A fitted model's guesses for possibly hypothetical materials (not calculations):

ML-r²SCAN+rVV10 with HSE06 band edges predicts that tetragonal PtS (101) with a cubic Ir (100) overlayer (remark: this method failed a lab check) has a Schottky barrier Φn of 0.8 eV.
ML-r²SCAN+rVV10 with HSE06 band edges predicts that cubic MgO (100) with a cubic Pd (111) overlayer (remark: this method failed a lab check) has a Schottky barrier Φn of 4.1 eV.
ML-r²SCAN+rVV10 with HSE06 band edges gives P4/mmm TiAl(101) on Cmc21 Mg2PN3(100) (remark: this method failed a lab check) a Schottky barrier Φn of 2.6 eV.
ML-r²SCAN+rVV10 with HSE06 band edges gives trigonal Ge2Sb2Te5 (0001) with a cubic La (100) overlayer (remark: this method failed a lab check) a Schottky barrier Φn of 0.1 eV.
ML-r²SCAN+rVV10 with HSE06 band edges predicts that cubic BN (110) with a trigonal Ta2N (10-10) overlayer (remark: this method failed a lab check) has a Schottky barrier Φn of 3.2 eV.
ML-r²SCAN+rVV10 with HSE06 band edges predicts that rhombohedral RbTbS2 (10-14) with a cubic TiN (100) overlayer (remark: this method failed a lab check; 4f levels left out) has a Schottky barrier Φn of 0.5 eV.
ML-r²SCAN+rVV10 with HSE06 band edges gives Pnma NiGe(101) on I41/amd TiO2(101) (remark: this method failed a lab check) a Schottky barrier Φn of 0.2 eV.
ML-r²SCAN+rVV10 with HSE06 band edges gives tetragonal BaTiO3 (100) with a cubic Nb (110) overlayer (remark: this method failed a lab check) a Schottky barrier Φn of 0.2 eV.
ML-r²SCAN+rVV10 with HSE06 band edges predicts that monoclinic InNbO4 (010) with a tetragonal MoSi2 (001) overlayer (remark: this method failed a lab check) has a Schottky barrier Φn of 0.6 eV.
ML-r²SCAN+rVV10 with HSE06 band edges gives tetragonal Ba3In2O6 (001) with a cubic HoTe (100) overlayer (remark: this method failed a lab check; 4f levels left out) a Schottky barrier Φn of -0.4 eV.
ML-r²SCAN+rVV10 with HSE06 band edges gives monoclinic ZnWO4 (110) with a cubic Sr3SnO (100) overlayer (remark: this method failed a lab check) a Schottky barrier Φn of 0.3 eV.
ML-r²SCAN+rVV10 with HSE06 band edges gives cubic Cs2ZrCl6 (110) with a trigonal NiTe2 (0001) overlayer (remark: this method failed a lab check) a Schottky barrier Φn of 1.3 eV.
ML-r²SCAN+rVV10 with HSE06 band edges gives Pm-3m SrTl(110) on P63mc AlN(10-10) (remark: this method failed a lab check) a Schottky barrier Φn of 2.8 eV.
ML-r²SCAN+rVV10 with HSE06 band edges gives orthorhombic InI (010) with a hexagonal LaZn5 (11-21) overlayer (remark: this method failed a lab check) a Schottky barrier Φn of 0.5 eV.
ML-r²SCAN+rVV10 with HSE06 band edges predicts that orthorhombic Ag3PS4 (010) with a cubic YPd3 (111) overlayer (remark: this method failed a lab check) has a Schottky barrier Φn of 1.1 eV.
ML-r²SCAN+rVV10 with HSE06 band edges gives SnSe (100) [Pnma] with a cubic Mo (111) overlayer, fit 2 (remark: this method failed a lab check) a Schottky barrier Φn of 0.1 eV.
ML-r²SCAN+rVV10 with HSE06 band edges gives P-3m1 TiTe2(0001) on Fm-3m MnS(100) (remark: this method failed a lab check) a Schottky barrier Φn of 2.3 eV.
ML-r²SCAN+rVV10 with HSE06 band edges predicts that cubic Xe (111) with a hexagonal Ti (0001) overlayer (remark: this method failed a lab check) has a Schottky barrier Φn of 2.2 eV.
ML-r²SCAN+rVV10 with HSE06 band edges predicts that HfO2 (110) [Pca21] with a tetragonal IrO2 (100) overlayer (remark: this method failed a lab check) has a Schottky barrier Φn of 3.3 eV.
ML-r²SCAN+rVV10 with HSE06 band edges gives orthorhombic Sr2GeSe4 (010) with a monoclinic Pd7Se2 (001) overlayer (remark: this method failed a lab check) a Schottky barrier Φn of 1.2 eV.
ML-r²SCAN+rVV10 with HSE06 band edges predicts that orthorhombic Ba2ZnSb2 (011) with a tetragonal Ni3P (110) overlayer (remark: this method failed a lab check) has a Schottky barrier Φn of 0.4 eV.
ML-r²SCAN+rVV10 with HSE06 band edges predicts that P-3m1 Co2AlSi2(0001) on Fdd2 PtF4(100) (remark: this method failed a lab check) has a Schottky barrier Φn of 1.5 eV.
ML-r²SCAN+rVV10 with HSE06 band edges gives orthorhombic SrCO3 (100) with a W (111) [Im-3m] overlayer (remark: this method failed a lab check) a Schottky barrier Φn of 2.3 eV.
ML-r²SCAN+rVV10 with HSE06 band edges predicts that I4/mmm TiAl3(101) on Pmc21 InGaN2(010) [wurtzite (10-10)] (remark: this method failed a lab check) has a Schottky barrier Φn of -0.2 eV.
ML-r²SCAN+rVV10 with HSE06 band edges gives cubic YNiBi (110) with an orthorhombic CuSe2 (101) overlayer (remark: this method failed a lab check) a Schottky barrier Φn of 0.3 eV.
ML-r²SCAN+rVV10 with HSE06 band edges gives cubic SiGe (110) with a cubic RuAl (100) overlayer (remark: this method failed a lab check) a Schottky barrier Φn of 0.8 eV.
ML-r²SCAN+rVV10 with HSE06 band edges gives Pm-3m NiAl(110) on P4/nmm LaCuOS(101) (remark: this method failed a lab check) a Schottky barrier Φn of 1.7 eV.
ML-r²SCAN+rVV10 with HSE06 band edges predicts that trigonal Ge2Sb2Te5 (0001) with a cubic Au (111) overlayer (remark: this method failed a lab check) has a Schottky barrier Φn of 0.1 eV.
ML-r²SCAN+rVV10 with HSE06 band edges gives tetragonal MgSiAs2 (101) with a cubic Au (111) overlayer, fit 2 (remark: this method failed a lab check) a Schottky barrier Φn of 1.1 eV.
ML-r²SCAN+rVV10 with HSE06 band edges gives P63/mmc Cr2AlC(0001) on P42/mnm SnO2(100), fit 2 (remark: this method failed a lab check) a Schottky barrier Φn of -0.4 eV.
ML-r²SCAN+rVV10 with HSE06 band edges gives tetragonal ZnSb2O6 (100) with a hexagonal VP (10-10) overlayer (remark: this method failed a lab check) a Schottky barrier Φn of -0.4 eV.
ML-r²SCAN+rVV10 with HSE06 band edges predicts that trigonal Ge2Sb2Te5 (0001) with a hexagonal CuS (0001) overlayer (remark: this method failed a lab check) has a Schottky barrier Φn of -0.2 eV.